At the ML-r²SCAN+rVV10 level, SnO monolayer in contact with Ta(111) shows an unrelaxed work of adhesion of 2.27 J/m². At the ML-r²SCAN+rVV10 level, monolayer GaS on Ag(100) shows an unrelaxed work of adhesion of 0.47 J/m². According to ML-r²SCAN+rVV10, GeSe monolayer in contact with Ir(111) has an unrelaxed work of adhesion of 2.07 J/m². According to ML-r²SCAN+rVV10, WSe₂ monolayer in contact with ZrSiS has an unrelaxed work of adhesion of 0.31 J/m².